Rough figures, taken from calculations and perturbed at random.

Entry for interstitial copper at the interface of Si₀.₅Ge₀.₅ grown on (001)-oriented silicon (1.69×10¹⁴ per cm²) (remark: another sort of site lies lower; the alloy is an ordered stand-in): approximate DFT-HSE06 ΔE_seg (bulk Si → interface) = 0.07 eV.
Turning to the Tb–c-BN(110) interface (remark: this method failed its lab check; 4f levels left out), the approximate r²SCAN with HSE06 band edges Ec − EF at the interface amounts to about 2.96 eV.
Applied to the C-Ga pair (C_As–Ga_As) in gallium arsenide, approximate DFT-HSE06 gives the complex binding energy (energy released on pairing) for C_As⁻ + Ga_As⁻ → (C_As-Ga_As)²⁻ as about -0.09 eV.
The value we adopt for the approximate r²SCAN+rVV10 with HSE06 band edges barrier height for holes going from WSeTe to PtS₂ of a PtS₂/WSeTe van der Waals heterostructure (remark: this method failed a lab check: barrier for holes) is about 2.13 eV.
Density functional theory with approximate r²SCAN+rVV10 puts the separation work for a cubic MgAg(100)/tetragonal Zr₉S₂(001) junction at about 2.79 J m-2.
At the approximate r²SCAN+rVV10 with HSE06 band edges level, the barrier height for electrons going from MoS₂ to HfNCl for HfNCl on MoS2 is about 0.31 eV.
The approximate DFT-HSE06 complex binding energy (energy released on pairing) for neutral defects for the C-Ge pair (C_O–Ge_Si) in alpha-quartz silica (remark: C_O–Ge_Si can rearrange into a lower defect) is about 0.56 eV.
The approximate DFT-HSE06 prediction for the complex binding energy (energy released on pairing) for neutral defects of the Sc-Sc pair (Sc_Al–Sc_Al) in aluminum nitride is -0.06 eV.
When the C-C pair (C_N–C_N) in β-silicon nitride is treated with approximate DFT-HSE06, the complex binding energy (energy released on pairing) for neutral defects is about 1.73 eV.
